A fitted model's guesses (not calculations):

Compound  Symmetry  Functional  Estimated band gap [eV]
Bi2 Fe1 Ta2  P6̄m2, hexagonal  ML-DFT-r2SCAN  0.0